Estimates from a network trained on simulations.

Task: estimate the ML-r2SCAN+rVV10 result for Sr3La3Ag7Te6S5 [Cmcm].
Answer: predicted smallest direct gap including spin–orbit coupling (SOC) 1.2 eV

Task: estimate the ML-HSE result for Mg$_{2}$CoTa$_{2}$O$_{8}$ [C2/c].
Answer: predicted smallest direct gap including spin–orbit coupling (SOC) 4.6 eV

Q: What does ML-r²SCAN give for TlP$_{2}$S$_{6}$ [C2/c]?
A: The predicted smallest direct gap including spin–orbit coupling (SOC) is 1.8 eV.

Q: What does ML-r²SCAN give for Sc$_{2}$TlB$_{5}$O$_{12}$ [P2$_{1}$/m]?
A: The predicted smallest direct gap including spin–orbit coupling (SOC) is 2.7 eV.

Task: estimate the ML-GW (G0W0@r2SCAN) result for SrY$_{6}$Pa$_{4}$O$_{20}$ [P$\bar{1}$].
Answer: predicted smallest direct gap including spin–orbit coupling (SOC) 5.4 eV

Task: estimate the ML-HSE result for K2TeI6 [Pca21].
Answer: predicted smallest direct gap including spin–orbit coupling (SOC) 1.9 eV

Task: estimate the ML-r2SCAN+rVV10 result for Tl$_{2}$HgGeSe$_{4}$ [I$\bar{4}$2m].
Answer: predicted smallest direct gap including spin–orbit coupling (SOC) 0.6 eV

Task: estimate the ML-r2SCAN+rVV10 result for FrCuPO3 [C2/m].
Answer: predicted smallest direct gap including spin–orbit coupling (SOC) 2.3 eV

Q: What does ML-HSE give for Cs$_{2}$SnP$_{2}$ [R32]?
A: The predicted smallest direct gap including spin–orbit coupling (SOC) is 2.2 eV.

Task: estimate the ML-r2SCAN+rVV10 result for K$_{8}$RbIn$_{7}$Sn$_{8}$Cl$_{48}$ [C2/c].
Answer: predicted smallest direct gap including spin–orbit coupling (SOC) 2.4 eV

Task: estimate the ML-HSE result for K2PtTi2 [Cmcm].
Answer: predicted smallest direct gap including spin–orbit coupling (SOC) 0.7 eV

Task: estimate the ML-HSE result for CdZnS$_{2}$ [R3m].
Answer: predicted smallest direct gap including spin–orbit coupling (SOC) 2.4 eV

Task: estimate the ML-HSE result for Ba$_{2}$ZnSbAs [P2$_{1}$/m].
Answer: predicted smallest direct gap including spin–orbit coupling (SOC) 1.0 eV

Task: estimate the ML-r2SCAN+rVV10 result for NaCs$_{4}$Br$_{5}$ [Immm].
Answer: predicted smallest direct gap including spin–orbit coupling (SOC) 4.5 eV

Task: estimate the ML-HSE result for USnV$_{2}$O$_{10}$ [Fddd].
Answer: predicted smallest direct gap including spin–orbit coupling (SOC) 3.9 eV

Q: What does ML-r2SCAN+rVV10 give for Ca3PtSb2 [Pnma]?
A: The predicted smallest direct gap including spin–orbit coupling (SOC) is 0.2 eV.

Q: What does ML-GW (G0W0@r2SCAN) give for SrCrO$_{4}$ (strontium chromate(VI)) [Pnma]?
A: The predicted smallest direct gap including spin–orbit coupling (SOC) is 5.1 eV.

Q: What does ML-HSE give for Sr$_{2}$TiSnO$_{6}$ [C2/m]?
A: The predicted smallest direct gap including spin–orbit coupling (SOC) is 4.7 eV.

Q: What does ML-HSE give for ZrSn(PO$_{4}$)$_{2}$ [C2/m]?
A: The predicted smallest direct gap including spin–orbit coupling (SOC) is 5.0 eV.

Task: estimate the ML-r2SCAN+rVV10 result for Na$_{2}$Re$_{2}$H$_{16}$C$_{17}$N$_{4}$O$_{17}$ [P2$_{1}$/c].
Answer: predicted smallest direct gap including spin–orbit coupling (SOC) 1.9 eV

Q: What does ML-GW (G0W0@r2SCAN) give for HfPbO$_{4}$ [Cmmm]?
A: The predicted smallest direct gap including spin–orbit coupling (SOC) is 2.7 eV.

Q: What does ML-HSE give for Rb$_{2}$SnBr$_{4}$ [Cmmm]?
A: The predicted smallest direct gap including spin–orbit coupling (SOC) is 3.6 eV.

Task: estimate the ML-r2SCAN+rVV10 result for Nd2Rb3KGeTe4Se3 [Cm] (remark: 4f levels left out).
Answer: predicted smallest direct gap including spin–orbit coupling (SOC) 1.0 eV

Q: What does ML-HSE give for Hg$_{2}$YScS$_{4}$ [P2/m]?
A: The predicted smallest direct gap including spin–orbit coupling (SOC) is 2.2 eV.